Approximate values from a learned model for real and hypothetical materials (not simulated directly):

According to ML-r²SCAN, Cl$_{6}$CuV in I4/mmm, No. 139 has an effective mass of electrons of 2.02 m_e. At the ML-r2SCAN+rVV10 level, LiNbS$_{4}$Tl$_{2}$ in Fddd, No. 70 shows an effective mass of electrons of 1.32 m_e. At the ML-r²SCAN level, LaO$_{2}$PuSb$_{2}$Zn$_{2}$ in P4mm, No. 99 shows an effective mass of electrons of 5.1 m_e. According to ML-r²SCAN, GeO$_{5}$SiZn in Pnma, No. 62 has an effective mass of electrons of 0.39 m_e. At the ML-r2SCAN+U level, B$_{5}$CoLaO$_{10}$ in P2$_{1}$/c, No. 14 shows an effective mass of electrons of 48 m_e. At the ML-r2SCAN+rVV10 level, Cl$_{14}$CuH$_{2}$PuRhTl in P$\bar{1}$, No. 2 shows an effective mass of electrons of 12.7 m_e. According to ML-r²SCAN, H$_{7}$Sr$_{4}$ in Pm, No. 6 has an effective mass of electrons of 1.43 m_e. At the ML-r2SCAN+rVV10 level, NaSCTc·2H2O in P-1 shows an effective mass of electrons of 7.8 m_e. At the ML-r²SCAN level, Ce$_{6}$MnS$_{14}$Si$_{2}$ in P3, No. 143 shows an effective mass of electrons of 13.5 m_e. At the ML-r2SCAN+rVV10 level, Zr2SnMo2O12 in P1 shows an effective mass of electrons of 2.9 m_e. According to ML-r2SCAN+U, BaCd$_{3}$F$_{24}$Ni$_{8}$ in Fddd, No. 70 has an effective mass of electrons of 0.56 m_e. At the ML-r2SCAN+U level, MgMnO$_{4}$Sn in Imma, No. 74 shows an effective mass of electrons of 0.34 m_e. According to ML-r²SCAN, EuH$_{6}$RuSr in F$\bar{4}$3m, No. 216 has an effective mass of electrons of 0.77 m_e. At the ML-r2SCAN+rVV10 level, C$_{6}$H$_{12}$N$_{2}$O$_{5}$ in C2/c, No. 15 shows an effective mass of electrons of 7.1 m_e. According to ML-r²SCAN, BaBiLaMg$_{3}$O$_{10}$Pb in P$\bar{1}$, No. 2 has an effective mass of electrons of 0.59 m_e. At the ML-r2SCAN+U level, TiMn(PO4)2 in P-3m1 shows an effective mass of electrons of 3.4 m_e. According to ML-r2SCAN+rVV10, AgCl$_{2}$H$_{12}$N$_{6}$Sb$_{8}$ in P2$_{1}$/c, No. 14 has an effective mass of electrons of 0.86 m_e. At the ML-r2SCAN+rVV10 level, C$_{13}$H$_{15}$NO$_{4}$Ti in P$\bar{1}$, No. 2 shows an effective mass of electrons of 12.5 m_e. At the ML-r2SCAN+rVV10 level, Cl$_{9}$Cs$_{6}$F$_{10}$HfHg$_{3}$Sm in P$\bar{1}$, No. 2 shows an effective mass of electrons of 0.82 m_e. At the ML-HSE06 without spin-orbit coupling, over all directions level, BeCdSTe in R3m, No. 160 (carriers: electrons) shows an effective mass of electrons of 0.257 m_e. At the ML-r2SCAN+U+rVV10 level, MgMnCl4 in P2/m shows an effective mass of electrons of 3.2 m_e. According to ML-r2SCAN+rVV10, UCl₃·7H₂O in P1̄ has an effective mass of electrons of 0.82 m_e. At the ML-r2SCAN+rVV10 level, K$_{3}$PaSr$_{2}$Te$_{6}$ in C2/m, No. 12 shows an effective mass of electrons of 22.9 m_e. According to ML-r²SCAN, AgHgAsO₄ in Pnma, No. 62 has an effective mass of electrons of 0.31 m_e. At the ML-r2SCAN+rVV10 level, KLaSTe in R3m, No. 160 shows an effective mass of electrons of 0.67 m_e. According to ML-r2SCAN+U, CdCr$_{2}$O$_{14}$P$_{4}$ in P$\bar{1}$, No. 2 has an effective mass of electrons of 2.76 m_e. According to ML-r²SCAN, Ca2BeSb2 in I-42d has an effective mass of electrons of 0.50 m_e. At the ML-r2SCAN+U+rVV10 level, At$_{6}$NaRb$_{2}$V in C2/m, No. 12 shows an effective mass of electrons of 8.1 m_e. According to ML-r2SCAN+rVV10, C16H19NO2 in P21 has an effective mass of electrons of 6.7 m_e. At the ML-r²SCAN level, Nb2PO7F in P6322 shows an effective mass of electrons of 1.41 m_e. At the ML-r2SCAN+rVV10 level, Ag$_{2}$F$_{2}$H$_{7}$NSi$_{13}$ in P3m1, No. 156 shows an effective mass of electrons of 0.47 m_e. At the ML-r2SCAN+rVV10 level, Ag$_{2}$MnSe$_{4}$Sn in Pmn2$_{1}$, No. 31 shows an effective mass of electrons of 0.134 m_e.